Estimates, from a fitted model

Table. ML-estimated Debye characteristic temperature [K].
Pr₅Co₆P₁₁ (No. 65): 400
As0.3Pd0.7 (Cmce): 210
NiPdGa₃: 330
NaGa₁₅: 260
SiPS (I4/mmm): 280
BrF: 140
Fe₂VPt₂Al₄: 390
Y₃AgSnS₇: 280
HFe₂Mg: 460
BaHf3Pd: 180
MgAlCrO4: 730
SmMnGe3: 290
Bi₂Ru: 200
LiAgH₅CNF₄: 260
Ga₀.₇Tl₀.₃Te: 160
Mo₁.₅₅Co₀.₄₅: 400
Y3Fe: 230
HoFe7Si6B4: 650
GaFe₂: 390
EuMn₂PAs: 280
RuY: 280
Y2Al3Sn5: 250
Ti₄GaS₈: 390
LaRh₂P₂: 360
Ni₄Sb₉.₅₁Sn₂.₄₉: 240
TmSbO: 230
Ir0.145Cr0.435Rh0.36Se2: 250
LaEuAs₂ (No. 189): 230
LaSmO₃: 390
Al₂Co: 580
Y₀.₇Yb₀.₃PtBi: 200
Na₀.₄₂Rb₀.₁₈CoO₂ (No. 194): 350